Values estimated by a neural network for real and hypothetical materials:

orthorhombic SnCdCu2S4 (Pmn21); ML-DFT-r2SCAN; max. energy harvesting FoM: 1.3 GPa
rhombohedral MoV2CrO6 (R3); ML-r²SCAN+U and HSE06; max. energy harvesting FoM: 3.0 GPa
HgZn3S4 (Pmn21); ML-DFT-r2SCAN; max. energy harvesting FoM: 1.1 GPa
YTeBr (P63mc); ML-r²SCAN+rVV10 and r²SCAN; max. energy harvesting FoM: 0.1 GPa
trigonal SrGeIrO6 (P312); ML-DFT-r2SCAN; max. energy harvesting FoM: 1.4 GPa
tetragonal ordered Cd0.5Mg0.5S (I-42d); ML-DFT-r2SCAN; max. energy harvesting FoM: 1.6 GPa
orthorhombic YPrAs2S6 (Pna21); ML-DFT-r2SCAN; max. energy harvesting FoM: 0.9 GPa
trigonal BeHgSe2 (P3121); ML-r²SCAN+rVV10 and r²SCAN; max. energy harvesting FoM: 0.7 GPa
trigonal SbTiRuO6 (P312); ML-r²SCAN and HSE06; max. energy harvesting FoM: 0.5 GPa
cubic K3SbO3 (P213); ML-DFT-r2SCAN; max. energy harvesting FoM: 0.1 GPa
monoclinic Ga3FeSr2O8 (P21); ML-r²SCAN+U and HSE06; max. energy harvesting FoM: 2.6 GPa
Ba4Al6O12Se (I-43m); ML-DFT-r2SCAN; max. energy harvesting FoM: 1.7 GPa